Predictions of a model fitted to DFT for materials that may not exist.

Compound & Functional & Minimum atom–atom distance between film and substrate [Å] \\
\hline
Pm-3m BaMoO3(100) on I4/mmm Bi2O2Te(103) & ML-r2SCAN+rVV10 & 2.02 \\